Source of all values: a machine-learned model estimating the named method's output, not calculations or measurements. Some random noise has been added.

As for the Cu(111)/N-ended TaN(10-12) (tungsten carbide structure) interface after the addition of 1.2e15 atoms/cm² of C (remark: not checked against measurements), the relaxed adhesion energy (work per area to split the interface, minimized over which surface keeps the impurity) with surrogate r2SCAN comes out at 2.0 J/m2.
For a layer of Ta(110) on a substrate of AlF3(10-10) (rhombohedral trifluoride structure) with a sheet density of 5.0e14 Ti atoms per cm² sandwiched between them (remark: not checked against measurements), the interfacial work of separation (both surfaces relaxed, impurity retained by the one that binds it more strongly) at the surrogate r2SCAN level of theory is 1.2 J/m2.
If surrogate r2SCAN+rVV10 is used for an interface holding S at 7.6 atoms per nm² between NiAl(110) and TiC(110) (rock salt structure) (remark: this method has passed no lab check, and failed one on pairs that react), the resulting separation energy per unit area (after relaxation, impurity kept on the side that minimizes the energy) is 1.3 J/m2.
Next is the Rh(111)/Sr2TiO4(001) (K2NiF4 structure) junction incorporating 0.83 ML of Cl (remark: not checked against measurements), where surrogate r2SCAN puts the work of separation (relaxed separated slabs minus the joined interface, per unit area, with the impurity on its preferred side) at 0.7 J/m².
